Estimates, from a fitted model

Each compound, then its ML-estimated band gap [eV]
CdLiPSe4: 2.5
Cl₆Cs₄Sn (R3̄c): 4.2
CuIn₀.₂₇Ga₀.₇₃S₁.₉Se₀.₁: 2.0
K₂BaP₂O₆: 7.0
Dy₂Ti₂O₅S₂: 1.9
Sr₆Al₄B₁₄O₃₃: 5.6
Sr₀.₉₆Ca₀.₀₄GeO₃: 3.7
Pb₁.₉₂Ni₀.₀₈Te₃O₈: 3.3
CsBa0.36Eu0.64F3: 3.1
BaAlB0.9Au0.1O3F2: 4.0
K₂Sr₃Se₄: 3.2
Cu₁.₁₈Ag₀.₈₂CdSnS₄: 1.4
AgZn₂GaTe₄: 1.5
Na₀.₅Ag₁.₅PdS₂ (Cmc2₁): 1.1
Mo0.95W0.05S0.28Se1.72: 1.6
KEu₀.₀₁Al₀.₉₉O₂ (Pbca): 6.0
BaCd₀.₁Zn₀.₉GeSe₄: 2.5
Zn₀.₉₅Cd₀.₀₅Te: 2.2
YVS2O8: 2.8
Li₂SeO₃: 5.3
RbCd₄P₃: 1.1
TlBrO₃: 4.2
Co₅S₄Br₂O₁₂ (P1̄): 3.3
Rb₄P₃: 1.1